Estimated by a model fitted to DFT

ML-predicted HSE06 run on monoclinic hafnium dioxide (space group P21/c, #14), carbon substitutional on oxygen adjacent to a boron substitutional on hafnium finished: binding energy of the complex for (B_Hf-C_O)⁵⁺ formed from B_Hf⁻ + C_O⁶⁺ (isolated defects minus complex) = 4.26 eV